Machine-learning estimates for known or invented materials (not simulated directly)

We ran ML-DFT (r2SCAN) on CaTbAuCl3O14 [No. 148] and found that its effective mass of electrons is 18.1 m_e.